None of the values below was calculated or measured; each is a machine-learned estimate of what the named method would yield. Some random noise has been added.

Turning to substitutional vanadium on the Be site with the V_O defect as its nearest neighbour in wurtzite BeO, the estimated HSE06 neutral complex binding energy amounts to about 0.9 eV.
For a single Co atom replacing Si next to a single Sb atom replacing Si in silicon, estimated HSE06 gives the pairing energy (isolated neutral defects minus neutral pair, positive if bound) as 1.9 eV.
In estimated HSE06, the neutral binding energy (referenced to the two isolated neutral defects, positive if pairing is favoured) associated with a complex of one Nb atom in an interstitial position and interstitial Ag at nearest-neighbour separation in ZrSiO4 (I41/amd) is -0.4 eV.
Method: estimated HSE06; property: binding energy (separated minus paired, all defects neutral); structure: an added Pt atom on top of the layer next to a single Mn atom replacing Te in monolayer MoTe2; value: 1.89 eV.
What does estimated HSE06 give for the binding energy (separated minus paired, all defects neutral) of the first-neighbour pair formed by Fe occupying one W site and an interstitial Ru atom in bulk 2H-WSe2? 2.2 eV.
System: the 1NN complex of Co at an interstitial site with a single C atom replacing O in Y2O3; functional: estimated HSE06; defect binding energy (pair and separate parts all uncharged, positive means bound): 5.56 eV.
Question: For the dopant-decorated vacancy As2Mg2V in silicon (remark: all defects neutral), what is the total cluster binding energy in estimated HSE06? Answer: about 7.2 eV.
If you need the bulk-to-interface transfer energy (dopant energy at the best interface site minus that in the semiconductor) for Mg on the Si sublattice at the boundary between Si(110) and a film of Mo (remark: an idealized interface), estimated r2SCAN gives -3.0 eV.
The estimated r2SCAN interfacial dopant segregation energy for the Ag_i defect at the interface of WGe2 on Si(111) (remark: an idealized interface) is -1.4 eV.
The relaxed work of adhesion obtained with estimated r2SCAN for the In(101)/FeSi-type RhSi(110) boundary decorated with 13.0 atoms of O per square nanometre (remark: not checked against measurements) is 2.2 J/m2.
If estimated r2SCAN+rVV10 is used for the RuAl(110)/RuB2(210) (ruthenium diboride structure) interface after the addition of a sheet density of 1.3e15 N atoms per cm² (remark: this method has passed no lab check, and failed one on pairs that react), the resulting work of separation (relaxed, with the impurity staying on whichever surface gives the lower energy) is 2.57 J/m².
